Surrogate-model predictions

crystal & theory & remark & interfacial work of separation [J/m²] \\
\hline
hexagonal Zr$_{5}$Al$_{3}$C(0001)/cubic Na$_{2}$S(111) & ML-r2SCAN+rVV10 & this method failed a lab check: work of separation & 1.41 \\
Fm-3m KCl(100) on Fm-3m KBr(100) & ML-r2SCAN+rVV10 & - & 0.4 \\